Surrogate-model predictions

Formula	Method	Remark	Work per unit area to separate the interface into two free surfaces [J/m²]
FeB-type ZrGe(110) with a tetragonal HfH2(101) overlayer	estimated r2SCAN+rVV10	-	1.92
bcc V(110) with an oP10-CrB4(100) overlayer	estimated r2SCAN+rVV10	-	6.89
Cmc21 WP2(111) on P63/m Si3N4(10-10)	estimated r2SCAN+rVV10	this method failed a lab check: work of separation	2.24
P4/nmm BaHfN2(001) on F-43m GaSb(100)	estimated r2SCAN+rVV10	-	1.35